compound & symmetry & method & Drude plasma frequency [eV] \\
\hline
rhombohedral La6NbIr2Au & R3 & ML-r2SCAN meta-GGA & 1.91 \\
monoclinic Ti2Nb4Mn3C3 & C2/c & ML-r2SCAN meta-GGA & 1.78 \\